Estimates for ideal, clean interfaces

Pm-3m VTc(100) on Fm-3m Au(111) was studied in ML-predicted r2SCAN+rVV10, where its interfacial work of separation equals 3.76 J/m^2. a SrTl(110) [Pm3̄m]/NaErS₂(101̄4) [R3̄m] stack was studied in ML-predicted r2SCAN+rVV10 (remark: this method failed a lab check: work of separation), where its interfacial work of separation equals 0.91 J/m^2. Within ML-predicted r2SCAN+rVV10, a ZrPtGe(101) [Pnma]/CuAl(101̄) [C2/m] stack is found to have an interfacial work of separation of 3.22 J/m^2. P63/mmc Ti2GaN(0001) on F-43m ZnSe(110) was studied in ML-predicted r2SCAN+rVV10 (remark: this method failed a lab check: work of separation), where its interfacial work of separation equals 2.66 J/m^2. Within ML-predicted r2SCAN+rVV10, Pmn21 Te2SO7(010) on P63mc KSnAs(10-10) is found to have an interfacial work of separation of 0.42 J/m^2. Within ML-predicted r2SCAN+rVV10, a NbGe₂(101̄0) [P6₂22]/HfZrO₄(101) [P1̄] [baddeleyite (-101)] stack (remark: this method failed a lab check: work of separation) is found to have an interfacial work of separation of 1.81 J/m^2. a BaTe₃(001) [P4̄2₁m]/NaTmS₂(101̄4) [R3̄m] stack was studied in ML-predicted r2SCAN+rVV10, where its interfacial work of separation equals 0.36 J/m^2. Within ML-predicted r2SCAN+rVV10, an In₆WO₁₂(0001) [R3̄]/WS₂(0001) [P6₃/mmc] stack is found to have an interfacial work of separation of 0.35 J/m^2. C2/m SrBi2O4(100) on I4/mmm OsAl2(001) was studied in ML-predicted r2SCAN+rVV10, where its interfacial work of separation equals 1.02 J/m^2. an Al₄C₃(0001) [R3̄m]/TlBiTe₂(0001) [R3̄m] stack was studied in ML-predicted r2SCAN+rVV10, where its interfacial work of separation equals 0.36 J/m^2. Within ML-predicted r2SCAN+rVV10, a Pt(110) [Fm3̄m]/SrZnF₄(001) [I4₁/a] stack (remark: this method failed a lab check: work of separation) is found to have an interfacial work of separation of 0.81 J/m^2. Fm-3m CoSi2(111) on Im-3m Cr(111) was studied in ML-predicted r2SCAN+rVV10, where its interfacial work of separation equals 4.07 J/m^2.